Surrogate-model predictions

When a zirconium atom occupying a lanthanum lattice site neighboring an indium atom occupying a lanthanum lattice site in rhombohedral lanthanum aluminate is calculated with ML-hybrid DFT (HSE06) (remark: shallow levels aren't counted), the transition level ε(0/+1) measured from the VBM is 4.81 eV.

We ran ML-estimated hybrid DFT (HSE06) on nitrogen at an interstitial site neighboring a vacancy on the silicon sublattice in alpha-quartz silica in P3221, No. 154 (remark: shallow levels aren't counted) and found that its transition level ε(-2/-1) measured from the VBM is 5.33 eV.

We ran ML-predicted hybrid DFT (HSE06) on cobalt at an interstitial site neighboring a barium atom occupying a silicon lattice site in 4H-silicon carbide (remark: shallow levels aren't counted) and found that its transition level ε(+1/+2) measured from the VBM is 0.19 eV.

We ran estimated hybrid DFT (HSE06) on Si on Al's site next to W on Al's site in θ-Al2O3 in C2/m (remark: shallow levels aren't counted) and found that its transition level ε(+3/+4) measured from the VBM is 1.26 eV.

We ran ML-hybrid DFT (HSE06) on a native zinc interstitial neighboring nickel at an interstitial site in zinc selenide (ZnSe) (remark: shallow levels aren't counted) and found that its transition level ε(0/+2) measured from the VBM is 1.96 eV.

When an oxygen–nitrogen divacancy in sinoite (disilicon dinitride oxide) is calculated with estimated hybrid DFT (HSE06) (remark: shallow levels aren't counted), the transition level ε(-1/0) measured from the VBM is 3.42 eV.

We ran ML-predicted hybrid DFT (HSE06) on a vacancy on the hafnium sublattice neighboring a magnesium atom occupying a hafnium lattice site in ordered Hf0.5Zr0.5O2 in Pc, No. 7 (modeled as an ordered alloy) (remark: shallow levels aren't counted) and found that its transition level ε(-2/-1) measured from the VBM is 1.54 eV.

When vanadium at an interstitial site neighboring an yttrium atom occupying a gallium lattice site in gallium nitride (GaN) is calculated with ML-predicted hybrid DFT (HSE06) (remark: shallow levels aren't counted), the transition level ε(+1/+2) measured from the VBM is 2.09 eV.

When a gallium atom occupying a silicon lattice site neighboring a beryllium atom occupying a silicon lattice site in beta-silicon nitride is calculated with ML-hybrid DFT (HSE06) (remark: shallow levels aren't counted), the transition level ε(-2/-1) measured from the VBM is 1.35 eV.

We ran ML-hybrid DFT (HSE06) on Al on Hf's site next to Na on Hf's site in monoclinic HfO2 in P21/c (remark: shallow levels aren't counted) and found that its transition level ε(-1/0) measured from the VBM is 0.94 eV.

We ran ML-estimated hybrid DFT (HSE06) on chromium at an interstitial site neighboring a vacancy on the oxygen sublattice in cuprite (cuprous oxide) (remark: shallow levels aren't counted) and found that its transition level ε(0/+1) measured from the VBM is 1.49 eV.

We ran surrogate hybrid DFT (HSE06) on a sulfur atom occupying a nitrogen lattice site neighboring an arsenic atom occupying a nitrogen lattice site in aluminum nitride (AlN) (remark: shallow levels aren't counted) and found that its transition level ε(+2/+3) measured from the VBM is 0.33 eV.

When C on La's site next to Hf on La's site in hexagonal La2O3 in P-3m1 is calculated with estimated hybrid DFT (HSE06) (remark: shallow levels aren't counted), the transition level ε(+4/+5) measured from the VBM is 0.17 eV.

When nitrogen at an interstitial site neighboring substitutional zinc in silicon (Si) is calculated with ML-hybrid DFT (HSE06) (remark: shallow levels aren't counted), the transition level ε(0/+1) measured from the VBM is 0.28 eV.

We ran ML-predicted hybrid DFT (HSE06) on N on O's site next to interstitial Li in MgO in Fm-3m (remark: shallow levels aren't counted) and found that its transition level ε(+2/+4) measured from the VBM is 0.06 eV.

We ran ML-hybrid DFT (HSE06) on a scandium atom occupying an indium lattice site neighboring a carbon atom occupying an oxygen lattice site in cubic indium oxide (remark: shallow levels aren't counted) and found that its transition level ε(+2/+4) measured from the VBM is 2.21 eV.